Estimates, from a fitted model

For each compound: ML-estimated electronic dielectric constant; ML-estimated bulk modulus [GPa]; ML-estimated Young's modulus [GPa]
Ge2Sb2Te4Se0.2O0.8 28.3 38 49.1
Hf0.9Y0.1O1.9 4.39 190 239
CuTiO3 4.93 90 135
Al0.31Ga1.69O3 3.48 190 232
In0.21B0.79N 4.56 200 317
Tb2CuO4 5.9 150 182
BaTi2PbO6 5.8 100 155
Tb0.75Dy0.25VO4 3.98 130 132
EuBr2 3.29 29 32.5
ScI3 4.79 14 23.5
Sr2Ti2Te3O12 4.21 60 86
Ti0.852Fe1.988O4 5.2 140 136
Na2CoS2 4.19 35 43.3
Cd0.93Ni0.07Se 6.6 52 41.7
Ba2Hg3Sb4Te3Se8 11.8 30 38.8
CsTe3Cl13 3.87 11 15.5